Estimated by a model fitted to DFT

{"formula": "Si-I", "case": "aluminum substitutional paired with a gold substitutional", "xc": "surrogate HSE06", "E_bind (positive if bound) for Al_{Si}⁻ + Au_{Si}⁻ ⇌ (Al_{Si}–Au_{Si})²⁻ [eV]": 0.31}
{"formula": "InGaZnO₄", "sg": "P2/m", "case": "rhenium-on-zinc substitution paired with an yttrium-on-zinc substitution, alloy with ordered site occupancy", "xc": "ML-HSE06", "E_bind (positive if bound) for E_F at midgap [eV]": -0.69}
{"formula": "4H-SiC", "sg": "P6₃mc", "case": "gold-on-carbon substitution paired with a boron-on-carbon substitution", "xc": "ML-estimated HSE06", "E_bind (positive if bound) for E_F at the VBM [eV]": 1.01}
{"formula": "wurtzite GaN", "case": "cadmium-on-gallium substitution paired with the nitrogen self-interstitial", "xc": "ML-predicted HSE06", "E_bind (positive if bound) for Cd_{Ga}⁻ + Nᵢ⁰ ⇌ (Cd_{Ga}–Nᵢ)⁻ [eV]": 0.18}
{"formula": "alpha-quartz SiO2", "sg": "P3221", "case": "interstitial Cu next to interstitial H", "xc": "ML-predicted HSE06", "E_bind (positive if bound) for Cuᵢ⁺ + Hᵢ⁺ ⇌ (Cuᵢ–Hᵢ)²⁺ [eV]": -1.08}
{"formula": "alpha-Ge", "case": "phosphorus substitutional paired with a zinc substitutional", "xc": "ML-estimated HSE06", "E_bind (positive if bound) for neutral defects [eV]": 1.65}
{"formula": "α-Al₂O₃", "case": "lithium-on-aluminum substitution paired with a nitrogen-on-oxygen substitution", "xc": "ML-predicted HSE06", "E_bind (positive if bound) for neutral defects [eV]": 2.42}
{"formula": "wurtzite AlN", "case": "tellurium-on-nitrogen substitution paired with an yttrium-on-aluminum substitution", "xc": "estimated HSE06", "E_bind (positive if bound) for Te_{N}⁺ + Y_{Al}⁰ ⇌ (Te_{N}–Y_{Al})⁺ [eV]": 0.18}
{"formula": "HfO₂", "sg": "Pca2₁", "case": "lanthanum-on-hafnium substitution paired with a rhenium-on-hafnium substitution", "xc": "ML-predicted HSE06", "E_bind (positive if bound) for neutral defects [eV]": 3.49}
{"formula": "beta-Si3N4", "sg": "P63/m", "case": "C on N's site next to Mg on Si's site", "xc": "ML-HSE06", "E_bind (positive if bound) for C_{N}⁺ + Mg_{Si}⁰ + h⁺ ⇌ (C_{N}–Mg_{Si})²⁺ [eV]": 2.73}
{"formula": "c-BN", "case": "carbon-on-boron substitution paired with a silicon-on-boron substitution", "xc": "estimated HSE06", "E_bind (positive if bound) for C_{B}⁺ + Si_{B}⁺ ⇌ (C_{B}–Si_{B})²⁺ [eV]": -0.78}
{"formula": "tetragonal SrTiO3", "sg": "I4/mcm", "case": "Si on Ti's site next to interstitial Cu", "xc": "surrogate HSE06", "E_bind (positive if bound) for neutral defects [eV]": 0.18}